Mn3RhPd2 in P4/mmm, #123 by ML-DFT (r2SCAN) => volume 14.5 Å³/atom
VCoZrZn in P-1, #2 by ML-DFT (r2SCAN) => states at the Fermi level 0.713 per eV per atom
Zr5Te6 in P-3m1 by ML-r2SCAN+rVV10 => vibrational free energy (600 K) -191 meV/atom
RbCaNpCl6 in P-31c, #163 by ML-r2SCAN+U+rVV10 shifted to the HSE06 gap => Abbe number 45.4
Ba2AlNbO6 in C2/m by ML-DFT (r2SCAN) => predicted least direct gap with spin-orbit coupling 3.43 eV
In2Ga2Te3Se3 in Cmc21 by ML-r2SCAN+rVV10 => elastic constant (C66) 14.9 GPa
Co(0001) on W2C(111) by ML-r2SCAN+rVV10 (remark: this method failed a lab check) => work of adhesion (at most twice the metal's surface energy) 3.78 J/m²
Y2RhGe in Amm2 by ML-DFT (r2SCAN) => highest plasma frequency 3.75 eV
GaCo4CuGe3Ir3Pd4 in Pmm2, #25 by ML-DFT (r2SCAN) => daylight through a 10 nm film 22.0 %
Cd3HgS4 in P-43m, #215, temp. 300 K by ML-DFT (r2SCAN) => median speed (heat carriers) 1.52 km/s
R-3m YOF(01-12) on Fd-3m MgIn2S4(100) by ML-r2SCAN+rVV10 with HSE06 band edges => conduction offset (film less substrate) 2.63 eV
C12H23NbO6 in P1, #1 by ML-r2SCAN+SOC => r2SCAN gap with the coupling 2.74 eV